ML-r2SCAN+rVV10 with HSE06 band edges gives the TiAl(101)/LiGaO$_{2}$(010) interface an n-type Schottky barrier height of 0.81 eV.
ML-r2SCAN predicts that amorphous Si$_{0.57}$Nb$_{0.34}$Zr$_{0.05}$Ti$_{0.04}$O$_{2.17}$ (remark: a learned potential made the glass) has a low-frequency dielectric constant of 8.2.